crystal	theory	remark	work of separation W_sep [J m-2]
Ca-terminated CaTiO3(010) with a Tl(0001) overlayer	ML-r2SCAN+rVV10	this method failed a lab check	0.55
Ta-terminated Ta2N(10−11) with a Mo(110) overlayer	ML-r2SCAN+rVV10	this method failed a lab check	4.92
RhSi(001) with an Ag(001) overlayer	ML-r2SCAN+rVV10	this method failed a lab check	2.09
K(110) on MoN(10−11) (δ-MoN structure)	ML-r2SCAN+rVV10	this method failed a lab check	1.08
N-terminated Ta2N(−12−11) with a Ni(001) overlayer	ML-r2SCAN+rVV10	this method failed a lab check	4.02
V-terminated V3Si(001) with a Ni(111) overlayer	ML-r2SCAN+rVV10	this method failed a lab check	4.57
Ti-terminated Ti2GaC(0001) with a Ni(111) overlayer	ML-r2SCAN+rVV10	this method failed a lab check	5.36
K(110) on LaOBr(001) (matlockite structure)	ML-r2SCAN+rVV10	this method failed a lab check	0.19
W(110) on TiO2-ended SrTiO3(001) (cubic perovskite structure)	ML-r2SCAN+rVV10	this method failed a lab check	2.30
RhSi(110) with a Rh(111) overlayer	ML-r2SCAN+rVV10	this method failed a lab check	4.14
Mo2N(001) with a CoAl(110) overlayer	ML-r2SCAN+rVV10	this method failed a lab check	3.44
Zr-terminated SrZrO3(101) with a CuAu(101) overlayer	ML-r2SCAN+rVV10	this method failed a lab check	1.15
NiGe(210) with a CoAl(110) overlayer	ML-r2SCAN+rVV10	this method failed a lab check	2.77
K(110) on In2O3(0001) (corundum structure)	ML-r2SCAN+rVV10	this method failed a lab check	1.38
Al-terminated Ti2AlN(0001) with a Sb(0001) overlayer	ML-r2SCAN+rVV10	this method failed a lab check	0.83
Ta2C(0001) with an Os(0001) overlayer	ML-r2SCAN+rVV10	this method failed a lab check	6.40